Learned estimates of DFT results for possibly hypothetical materials:

crystal  functional  remark  barrier height Φ_Bn [eV]
hexagonal BaAg5(0001) on orthorhombic Ag2SO4(011)  ML-r²SCAN+rVV10 with HSE06 band edges  this method failed a lab check  0.8